Rough figures, taken from calculations and perturbed at random

crystal & symmetry & case & method & remark & result \\
\hline
Ge & - & As-C pair (As_Ge–C_Ge) & approximate hybrid DFT (HSE06) & - & transition level above valence band (+1/0) 0.38 eV \\
sapphire (Al2O3) & - & Ti-Zn pair (Ti_Al–Zn_Al) & approximate hybrid DFT (HSE06) & - & transition level above valence band (-1/-2) 6.64 eV \\
ferroelectric orthorhombic HfO2 & - & hafnium–oxygen divacancy (V_Hf–V_O) & approximate hybrid DFT (HSE06) & v_Hf–v_O(-4) may not be converged; v_Hf–v_O(-6) may not be converged & transition level above valence band (-4/-6) 6.22 eV \\
4H-SiC & - & B-Sc pair (B_Si–Sc_Si) & approximate hybrid DFT (HSE06) & - & transition level above valence band (0/-1) 0.57 eV \\
cubic BAs & F-43m & As-Be pair (As_B–Be_B) & approximate hybrid DFT (HSE06) & - & transition level above valence band (+1/0) 1.77 eV \\
c-In2O3 & - & F-vacancy pair (F_O–V_O) & approximate hybrid DFT (HSE06) & - & transition level above valence band (+3/+2) 2.44 eV \\
β-Ga2O3 & C2/m & Al-Ca pair (Al_Ga–Ca_Ga) & approximate hybrid DFT (HSE06) & - & transition level above valence band (0/-1) 0.5 eV \\
GaAs & - & Ga-Li pair (Ga_As–Li_i) & approximate hybrid DFT (HSE06) & - & transition level above valence band (0/-1) 0.41 eV \\
monoclinic InGaZnO4 & P2/m & F-H pair (F_i–H_i), ordered alloy phase & approximate hybrid DFT (HSE06) & - & transition level above valence band (+1/0) 1.04 eV \\
beta-Si3N4 & - & P-vacancy pair (P_Si–V_Si) & approximate hybrid DFT (HSE06) & the host may rearrange around P_Si–v_Si(+1); the host may rearrange around P_Si–v_Si(0); P_Si–v_Si can rearrange into a lower defect & transition level above valence band (+1/0) 0.42 eV \\
monoclinic HfZrO4 & Pc & Al-Si pair (Al_Zr–Si_Hf), ordered alloy phase & approximate hybrid DFT (HSE06) & some electrons of Al_Zr–Si_Hf(-2) may be the host's own & transition level above valence band (-1/-2) 4.78 eV \\
rutile SnO2 & - & Nb-vacancy pair (Nb_Sn–V_Sn) & approximate hybrid DFT (HSE06) & Nb_Sn–v_Sn can rearrange into a lower defect & transition level above valence band (-2/-3) 1.74 eV \\
hafnon (HfSiO4) & - & La-P pair (La_Hf–P_Si) & approximate hybrid DFT (HSE06) & - & transition level above valence band (+1/0) 0.16 eV \\
ZrSiO4 & I41/amd & Al on Si's site next to a vacancy of O & approximate hybrid DFT (HSE06) & - & transition level above valence band (0/-1) 4.16 eV \\
wurtzite GaN & P63mc & Fe on Ga's site next to P on N's site & approximate hybrid DFT (HSE06) & - & transition level above valence band (+1/0) 1.3 eV \\
low quartz (SiO2) & - & F-Mg pair (F_O–Mg_Si) & approximate hybrid DFT (HSE06) & the host may rearrange around F_O–Mg_Si(+2); the host may rearrange around F_O–Mg_Si(+1) & transition level above valence band (+2/+1) 1.02 eV \\
ZnO & - & Mg-N pair (Mg_Zn–N_O) & approximate hybrid DFT (HSE06) & the host may rearrange around Mg_Zn–N_O(+3) & transition level above valence band (+3/0) 0.19 eV \\
monoclinic ZrO2 & - & Ca-Ga pair (Ca_Zr–Ga_Zr) & approximate hybrid DFT (HSE06) & the host may rearrange around Ca_Zr–Ga_Zr(+1); a lower state of Ca_Zr–Ga_Zr(+1) may be missing; the host may rearrange around Ca_Zr–Ga_Zr(0) & transition level above valence band (+1/0) 0.89 eV \\
Si & - & Bi-P pair (Bi_Si–P_Si) & approximate hybrid DFT (HSE06) & - & transition level above valence band (+1/0) 0.38 eV \\
AlN & - & aluminum–nitrogen divacancy (V_Al–V_N) & approximate hybrid DFT (HSE06) & - & transition level above valence band (0/-1) 2.28 eV \\
Si2N2O & Cmc21 & O vacancy & approximate hybrid DFT (HSE06) & - & transition level above valence band (+2/0) 1.21 eV \\
α-quartz GeO2 & - & F-Y pair (F_O–Y_Ge) & approximate hybrid DFT (HSE06) & the host may rearrange around F_O–Y_Ge(+2) & transition level above valence band (+2/+1) 0.32 eV \\
C & Fd-3m & O on C's site & approximate hybrid DFT (HSE06) & - & transition level above valence band (+2/+1) 0.61 eV \\
zinc-blende SiGe & F-43m & As on Si's site next to interstitial H, an ordered alloy & approximate hybrid DFT (HSE06) & As_Si–H_i(0) can rearrange into a lower defect; As_Si–H_i can rearrange into a lower defect & transition level above valence band (+2/0) 0.54 eV \\